Estimated by a model fitted to DFT

compound	space group	system	method	remark	transition level above valence band (+2/+1) [eV]
monoclinic HfO2	P21/c	single Cr interstitial with B on the Hf sublattice as its nearest neighbour	surrogate HSE06	shallow levels aren't counted	2.43